Machine-learning estimates, not calculations

bcc W(110) on a BeO(11-20) substrate by estimated r2SCAN+rVV10 (remark: this method failed a lab check: work of separation) => work of separation 1.2 J/m2
WC(10-10) on a Ge(100) substrate by estimated r2SCAN+rVV10 (remark: this method failed a lab check: work of separation) => work of separation 3 J/m2
TaS2(0001) on a Ca3VN3(010) substrate by estimated r2SCAN+rVV10 (remark: this method failed a lab check: work of separation) => work of separation 1.5 J/m2
AlB2(10-11) on a CuAl2(110) substrate by estimated r2SCAN+rVV10 => work of separation 2.1 J/m2